# Neural-network predictions (not first-principles results)

Task: estimate the ML-r2SCAN+rVV10 with HSE06 band edges result for interstitial H in BiI3 in R-3, rhombohedral (at the allowed chemical potentials that minimize its formation energy) (remark: further charges may be stable).
Answer: energy of defect formation with the Fermi level at the gap centre 1.8 eV

Q: What does ML-r2SCAN+rVV10 give for amorphous Al50Si33Y17 oxynitride with 20% N (remark: a learned potential made the glass)?
A: The dens. is 3.4 g/cm^3.

Q: What does ML-r2SCAN+rVV10 give for single-layer WSe2 in contact with RuO2(110)?
A: The unrelaxed W_sep is 0.4 J/m2.

Q: What does ML-r²SCAN give for the (001) surface plane of Ta3Ag2Au2 in I4/mmm, tetragonal?
A: The vacuum work function is 4.0 eV.

Task: estimate the ML-r²SCAN result for Mg5VRh6 in Immm.
Answer: plasma frequency ωp 4.1 eV

Q: What does ML-r2SCAN with HSE06 band edges give for the AlGaN2(000-1)/Rh2Sb interface (remark: this method failed a lab check)?
A: The electron barrier height is 2.7 eV.

Q: What does ML-r2SCAN with HSE06 band edges give for a S vacancy in AgBSeS in Cc, monoclinic (remark: further charges may be stable)?
A: The (0/−) CTL above the VBM is 1.5 eV.

Task: estimate the ML-HSE result for Zr4O5N2 in P1, triclinic.
Answer: low-frequency dielectric constant 23

Task: estimate the ML-r2SCAN and r2SCAN+rVV10 result for YAgTe2 in P-3m1, trigonal.
Answer: high-frequency dielectric constant 11

Task: estimate the ML-r²SCAN result for Ca3Yb3Sn3Ir6Pt in P63mc, hexagonal.
Answer: plasma frequency ωp 1.8 eV

Task: estimate the ML-r2SCAN with HSE06 band edges result for Tb on Ge's site in GeO2 in P3121 (in the growth that favours it most) (remark: further charges may be stable).
Answer: energy of defect formation with the Fermi level at the gap centre 3.2 eV

Q: What does ML-r2SCAN+U give for LaMn2V2SeO13 in C2, monoclinic (at 300 kelvin)?
A: The phonon thermal conductivity of the isotopically pure crystal is 2.2 W m⁻¹ K⁻¹.

Task: estimate the ML-r²SCAN result for the (11-20) surface of AlSi6Se8 in R-3.
Answer: adsorption energy E_ads of O at the r2SCAN level -0.9 eV

Q: What does ML-r²SCAN give for Ba2TeRu2O8 in R-3m, rhombohedral?
A: The me* is 6 m0.

Q: What does ML-r2SCAN+rVV10 give for SiO2(001) (I-42d) with a MgF2(110) (P42/mnm) overlayer (remark: this method failed a lab check)?
A: The W_sep is 1.6 J/m2.

Q: What does ML-r²SCAN give for the (103) surface plane of W3MnIr4 in I4/mmm, tetragonal?
A: The vacuum work function is 4.6 eV.

Q: What does ML-r²SCAN give for amorphous Fe64Cr20P11Zr5 (remark: a learned potential made the glass; the modulus is about 15% above a fully relaxed glass's)?
A: The Young's modulus is 133 GPa.

Q: What does ML-RPBE give for the (0001) surface plane of Ag2Y2Al in P-3m1, trigonal?
A: The COOH adsorption energy using the revised PBE functional of Hammer, Hansen and Nørskov is -1.7 eV.

Q: What does ML-r²SCAN give for La2MgF8 in C2/m?
A: The low-frequency dielectric constant is 11.

Task: estimate the ML-r2SCAN+rVV10 with HSE06 band edges result for WS2(0001) (P63/mmc) deposited on Si(110) (Fd-3m).
Answer: valence band offset Ev(film) − Ev(substrate) 0.0 eV

Q: What does ML-HSE06 + SOC give for the Al0.0625Ga0.9375As0.9375Sb0.0625/Al0.8125Ga0.1875As0.3125P0.6875 interface, (001) orientation, at the in-plane lattice constant of Si (remark: this method failed a lab check)?
A: The conduction band offset Ec(second layer) − Ec(first layer) is -0.2 eV.

Q: What does ML-r2SCAN+U, with HSE06's ε∞ give for Co2InAlO6 in P-1?
A: The low-frequency dielectric constant is 11.

Q: What does ML-r2SCAN+rVV10 with HSE06 band edges give for a Sn substitutional on In in In3GaAs4 in P-43m, cubic (at the allowed chemical potentials that minimize its formation energy) (remark: further charges may be stable)?
A: The energy of defect formation with the Fermi level at the gap centre is -0.3 eV.

Task: estimate the ML-r2SCAN+rVV10 result for SrTiO3(100) (Pm-3m) with a PdS2(001) (Pbca) overlayer, coincidence cell 4 (remark: this method failed a lab check).
Answer: W_sep 0.6 J/m2